Estimated by a model fitted to DFT

ML-r2SCAN+rVV10 run on Pd3S(001) covered by HfGe2(021) finished: ideal work of separation = 2.7 J/m^2
ML-r2SCAN+rVV10 run on Ti3SiC2(0001) covered by ThN(100) finished: ideal work of separation = 2.9 J/m^2
ML-r2SCAN+rVV10 run on TiS3(10-1) covered by TlBr(110) finished: ideal work of separation = 0.4 J/m^2
ML-r2SCAN+rVV10 run on Pd(110) covered by NbIr(100) finished: ideal work of separation = 6.3 J/m^2
ML-r2SCAN+rVV10 run on Pmmn RuB2(100) on F-43m ZnSe(111)A (remark: this method failed a lab check: work of separation) finished: ideal work of separation = 1.2 J/m^2
ML-r2SCAN+rVV10 run on KF(100) covered by monoclinic HfZrO4(001) [ferroelectric hafnia (100)] finished: ideal work of separation = 0.8 J/m^2
ML-r2SCAN+rVV10 run on HfN(110) (rock salt type)/TiAl(101) interface (remark: this method has passed no lab check, and failed one on pairs that react) finished: ideal work of separation = 3.3 J/m^2
ML-r2SCAN+rVV10 run on K3OI(110) covered by Ca2Al2O5(010) finished: ideal work of separation = 0.9 J/m^2
ML-r2SCAN+rVV10 run on PbTe(111) covered by BaS3(101) finished: ideal work of separation = 0.5 J/m^2
ML-r2SCAN+rVV10 run on P63/mcm Y5Ge3(10-10) on Cmcm FeAl6(100) finished: ideal work of separation = 2.6 J/m^2
ML-r2SCAN+rVV10 run on Tm2O2S(0001) covered by BeO2H2(001) finished: ideal work of separation = 0.9 J/m^2
ML-r2SCAN+rVV10 run on Pnma IrGe(001) on Cmc21 Al4CO4(010) (remark: this method failed a lab check: work of separation) finished: ideal work of separation = 0.9 J/m^2
ML-r2SCAN+rVV10 run on CaF2(111) covered by Dy2O2Te(101) finished: ideal work of separation = 0.7 J/m^2
ML-r2SCAN+rVV10 run on CdP2(100) covered by Hf(0001) (remark: this method failed a lab check: work of separation) finished: ideal work of separation = 2.2 J/m^2
ML-r2SCAN+rVV10 run on Sb2Se3(100) covered by SrCuAs(10-10) finished: ideal work of separation = 0.6 J/m^2
ML-r2SCAN+rVV10 run on Pnma GeS(100) on Pnma Cs2S(101) finished: ideal work of separation = 0.4 J/m^2
ML-r2SCAN+rVV10 run on Ge(110) covered by Sc3InN(110) (remark: this method failed a lab check: work of separation) finished: ideal work of separation = 2.4 J/m^2
ML-r2SCAN+rVV10 run on Fdd2 Y3Ge5(011) on Fd-3m Ge(100) (remark: this method failed a lab check: work of separation) finished: ideal work of separation = 1.7 J/m^2
ML-r2SCAN+rVV10 run on SrSn(111) covered by In(001) finished: ideal work of separation = 1 J/m^2
ML-r2SCAN+rVV10 run on W2C(010) covered by YbIn(110) finished: ideal work of separation = 3.3 J/m^2
ML-r2SCAN+rVV10 run on NaAlF4(010) covered by Sr2GeSe4(100) finished: ideal work of separation = 0.4 J/m^2
ML-r2SCAN+rVV10 run on F-43m TmNiSb(110) on Fm-3m Na2O(110) finished: ideal work of separation = 1.3 J/m^2
ML-r2SCAN+rVV10 run on BaMg2As2(0001) covered by PbTi3O7(001) finished: ideal work of separation = 1.1 J/m^2
ML-r2SCAN+rVV10 run on Si2CN4(100) covered by Ta5Si3(110) (remark: this method failed a lab check: work of separation) finished: ideal work of separation = 2.6 J/m^2
ML-r2SCAN+rVV10 run on Pb(111) on LiCl(110) (rock salt structure) (remark: this method failed a lab check: a work of adhesion's change between two substrates) finished: ideal work of separation = 0.3 J/m^2
ML-r2SCAN+rVV10 run on Pd3Sn(111) covered by PtSe2(0001) finished: ideal work of separation = 1.1 J/m^2
ML-r2SCAN+rVV10 run on CaO2H2(0001) covered by AuSn(10-11) (remark: this method failed a lab check: work of separation) finished: ideal work of separation = 0.4 J/m^2
ML-r2SCAN+rVV10 run on Ti2AlN(0001) covered by LaRh2(111) finished: ideal work of separation = 3.2 J/m^2
ML-r2SCAN+rVV10 run on P42/mnm MoO2(101) on P-62m CaP(10-10) (remark: this method failed a lab check: work of separation) finished: ideal work of separation = 2.1 J/m^2
ML-r2SCAN+rVV10 run on Nd2O3(0001) covered by V2AlC(0001) (remark: this method failed a lab check: work of separation) finished: ideal work of separation = 1.9 J/m^2
ML-r2SCAN+rVV10 run on Fd-3m Y2Ti2O7(100) on P63mc CuI(11-20) finished: ideal work of separation = 0.6 J/m^2
ML-r2SCAN+rVV10 run on Cr2AlC(0001) covered by YPt2(110) finished: ideal work of separation = 4 J/m^2